Estimated by a model fitted to DFT

ML-r2SCAN+rVV10 run on rhombohedral Pt₃Te₄ (0001) covered by cubic LuPd (111) finished: work of separation = 1.71 J/m²
ML-r2SCAN+rVV10 run on I4/mmm TiAl3(001) on P-3m1 Rb2PtC2(10-10) (remark: this method failed a lab check: work of separation) finished: work of separation = 0.52 J/m²
ML-r2SCAN+rVV10 run on Pm-3m Sc3InN(100) on P42/nmc ZrO2(001) (remark: this method failed a lab check: work of separation) finished: work of separation = 2.04 J/m²
ML-r2SCAN+rVV10 run on cubic PbTiO₃ (100) covered by cubic Si (111) finished: work of separation = 1.71 J/m²
ML-r2SCAN+rVV10 run on Pmmn Cu3Ge(100) on P4/mmm TaRu(110) finished: work of separation = 3.59 J/m²
ML-r2SCAN+rVV10 run on P63/mmc Cd(10-11) on R-3m LiRhO2(10-14) (remark: this method failed a lab check: work of separation) finished: work of separation = 1.6 J/m²
ML-r2SCAN+rVV10 run on P4/mmm TaRu(101) on C2/m TaSb2(001) finished: work of separation = 3.76 J/m²
ML-r2SCAN+rVV10 run on P63/mcm Hf5Al3N(0001) on I41md NbAs(103) finished: work of separation = 2.79 J/m²
ML-r2SCAN+rVV10 run on cubic Xe (100) covered by orthorhombic GdAlO₃ (001) finished: work of separation = 0.18 J/m²
ML-r2SCAN+rVV10 run on orthorhombic PdSi (011) covered by tetragonal Hf₃Te₂ (001) finished: work of separation = 0.63 J/m²
ML-r2SCAN+rVV10 run on orthorhombic GeS (100) covered by H-phase Ti₂AlN (101̄0) (remark: this method failed a lab check: work of separation) finished: work of separation = 0.88 J/m²
ML-r2SCAN+rVV10 run on rhombohedral Bi₂Te₃ (0001) covered by body-centered cubic V (110) (remark: this method failed a lab check: work of separation) finished: work of separation = 2.11 J/m²